Zn$_{3}$Be$_{10}$S$_{13}$ [R3, #146], (0001) surface by ML-r2SCAN → IP 6.44 eV
Ca3V3Cd4Te3O10 [P-1] by ML-HSE06 (remark: without LO-TO splitting) → top zone-centre optical mode 817 cm^-1